Task: estimate the ML-r2SCAN with HSE06's shift result for melt-quenched amorphous Ge10Te7S83 (remark: a learned potential made the glass; this method failed a lab check).
Answer: predicted Eg (Tauc) 1.93 eV

Q: What does ML-r2SCAN+rVV10 with HSE06 band edges give for a hexagonal Hf(10-10) contact on antiperovskite Sr3BiN(110) (remark: this method failed a lab check)?
A: The n-type barrier height is 0.22 eV.

Q: What does ML-DFT-r2SCAN give for PdSn on N-terminated diamond(001)?
A: The areal energy density of the interface is 4.07 J m⁻².

Q: What does ML-DFT-r2SCAN give for BiMg3Al5Te9 (space group P1) (remark: without LO-TO splitting)?
A: The highest optical phonon frequency at Γ is 348 cm-1.

Q: What does ML-DFT-r2SCAN give for ZnBe4Te4Se (space group R3m, no. 160) (temperature: 300)?
A: The average lattice thermal conductivity κL at 300 K without isotope scattering (Boltzmann transport equation, r2SCAN) is 36 W/m·K.

Task: estimate the ML-DFT-r2SCAN result for melt-quenched amorphous In23Si15As21Se41 (remark: a learned potential made the glass).
Answer: dielectric constant κ (static) 15.1

Task: estimate the ML-DFT-r2SCAN result for PbS2 (space group I-42d, no. 122) (for T = 300 K).
Answer: isotopically pure lattice thermal conductivity 0.77 W/m·K

Task: estimate the ML-r2SCAN+rVV10 with HSE06 band edges result for LiGaO2(010) with an Au(001) overlayer.
Answer: n-type barrier height 2.20 eV

Task: estimate the ML-r2SCAN with HSE06 band edges result for CaPb3 deposited on ZnS(001) (remark: this method failed a lab check).
Answer: n-type barrier height 0.93 eV

Task: estimate the ML model of a dielectric-dependent hybrid + SOC result for an YInO3/NaTaO3 heterostructure, pseudomorphic on NdGaO3(001) (remark: this method failed a lab check).
Answer: valence band step from the second layer to the first layer 0.62 eV

Q: What does ML-DFT-r2SCAN give for LiAlSiO4 (space group I-4)?
A: The total (electronic + ionic) dielectric constant is 5.27.

Q: What does ML-RPBE give for the (10-10) facet of Mg2ZrWFe8 (space group P3m1, no. 156)?
A: The DFT (RPBE) adsorption energy for H* is -0.74 eV.